{"formula": "hexagonal SrPd6Sn4 intermetallic", "sg": "P-6m2, no. 187", "xc": "ML-r²SCAN", "predicted Eg [eV]": 0.00}